Surrogate-model predictions for known or invented materials (not simulated directly).

| formula | method | remark | Schottky barrier to the conduction band [eV] |
|---|---|---|---|
| WTe2(001)/trigonal Si3N4(10-10) stack | ML-r²SCAN+rVV10 with HSE06 band edges | this method failed a lab check | 4.69 |
| Fm-3m ZrB12(110) on I-42d AgGaS2(101) | ML-r²SCAN+rVV10 with HSE06 band edges | this method failed a lab check | 0.81 |
| Pm-3m YPt3(100) on P4/nmm NdOCl(001) | ML-r²SCAN+rVV10 with HSE06 band edges | this method failed a lab check; 4f levels left out | 2.36 |
| Cu(100)/KrF2(112) stack | ML-r²SCAN+rVV10 with HSE06 band edges | this method failed a lab check | 0.99 |
| NdCd(100)/Ge(100) stack, lattice match 3 | ML-r²SCAN+rVV10 with HSE06 band edges | this method failed a lab check; 4f levels left out | 0.52 |
| MgB2(0001)/InGaSb2(100) [zincblende (110)] stack | ML-r²SCAN+rVV10 with HSE06 band edges | this method failed a lab check | -0.07 |
| SrPd2(100)/Ca2AsI(0001) stack | ML-r²SCAN+rVV10 with HSE06 band edges | this method failed a lab check | 0.87 |
| TaS2(0001)/B4C(010) stack | ML-r²SCAN+rVV10 with HSE06 band edges | this method failed a lab check | 2.13 |
| Hf(0001)/BaWO4(101) stack | ML-r²SCAN+rVV10 with HSE06 band edges | this method failed a lab check | 0.88 |
| CoAl(111)/Ba2ZnN2(001) stack | ML-r²SCAN+rVV10 with HSE06 band edges | this method failed a lab check | 0.41 |
| TaB2(10-11)/SiC(110) [F-43m] stack | ML-r²SCAN+rVV10 with HSE06 band edges | this method failed a lab check | 0.53 |
| P63/mmc AlTi4N3(0001) on P3121 Te(10-10) | ML-r²SCAN+rVV10 with HSE06 band edges | this method failed a lab check | 0.31 |
| P-6m2 WC(10-10) on R-3m LiRhO2(0001) | ML-r²SCAN+rVV10 with HSE06 band edges | this method failed a lab check | 2.13 |
| I4/mcm Nb5Si3(110) on Fm-3m Li2Te(111) | ML-r²SCAN+rVV10 with HSE06 band edges | this method failed a lab check | 0.70 |
| HfGe2(001)/LiCl(100) stack | ML-r²SCAN+rVV10 with HSE06 band edges | this method failed a lab check | 3.72 |
| Au(111)/Mg2Sn(111) stack | ML-r²SCAN+rVV10 with HSE06 band edges | this method failed a lab check | 0.07 |
| TaN(10-10) [P-6m2]/AgInO2(01-12) stack | ML-r²SCAN+rVV10 with HSE06 band edges | this method failed a lab check | -0.02 |
| Nb3Te(111)/AlInP2(100) [zincblende (110)] stack | ML-r²SCAN+rVV10 with HSE06 band edges | this method failed a lab check | 1.02 |
| Rh(100)/AgI(111)A stack, lattice match 3 | ML-r²SCAN+rVV10 with HSE06 band edges | this method failed a lab check | 1.08 |
| Cr2AlC(0001)/SrCuAs(10-10) stack | ML-r²SCAN+rVV10 with HSE06 band edges | this method failed a lab check | 0.68 |
| rock-salt NbN(100)/SrO(100) stack, lattice match 2 | ML-r²SCAN+rVV10 with HSE06 band edges | this method failed a lab check | 1.33 |
| monoclinic MoTe2(001)/cubic CdSe(110) stack | ML-r²SCAN+rVV10 with HSE06 band edges | this method failed a lab check | 0.17 |
| WN(0001)/BaAu2O4(110) stack | ML-r²SCAN+rVV10 with HSE06 band edges | this method failed a lab check | 1.28 |
| Na(100)/cubic ZnS(100) stack | ML-r²SCAN+rVV10 with HSE06 band edges | this method failed a lab check | 0.92 |